Estimates for ideal, clean interfaces

| formula | theory | remark | W_sep [J m⁻²] |
|---|---|---|---|
| Fm-3m CoSi2(111) on Fm-3m ScN(100) | estimated r²SCAN+rVV10 | this method failed a lab check: work of separation | 1.71 |
| zircon-type GdVO4(110)/cubic ZrO2(110) stack | estimated r²SCAN+rVV10 | - | 1.31 |